# Machine-learning estimates for materials that may not exist (not calculations)

With ML-r2SCAN+rVV10, we obtain for the Y(0001)/Ta2O5(111) (B-type pentoxide structure) interface (remark: this method failed a lab check) a work of separation of 2.80 J/m².